# Learned estimates of DFT results for known or invented materials

Mn₄Rh₃Pt (Immm) by ML-r2SCAN meta-GGA → ρλ along the most favorable axis 10.9 ×10⁻¹⁶ Ω m²
NaEu₃Ti₄O₁₂ (Pm) by ML-r2SCAN meta-GGA → ρλ along the most favorable axis 77 ×10⁻¹⁶ Ω m²
Cd₃Ni₂Al₃ (Cmcm) by ML-r2SCAN meta-GGA → ρλ along the most favorable axis 12.3 ×10⁻¹⁶ Ω m²
Hf₄InN₂S (P6̄m2) by ML-r2SCAN meta-GGA → ρλ along the most favorable axis 14.0 ×10⁻¹⁶ Ω m²
Ca₂Sc₃InPd₃ (I4₁/amd) by ML-r2SCAN meta-GGA → ρλ along the most favorable axis 19.0 ×10⁻¹⁶ Ω m²
LaFe₂ (P6₃/mmc) by ML-r2SCAN meta-GGA → ρλ along the most favorable axis 17.2 ×10⁻¹⁶ Ω m²
Zr₃PtB (Imma) by ML-r2SCAN meta-GGA → ρλ along the most favorable axis 16.3 ×10⁻¹⁶ Ω m²
SrRu3Sb3 (P63/m) by ML-r2SCAN meta-GGA → ρλ along the most favorable axis 14.6 ×10⁻¹⁶ Ω m²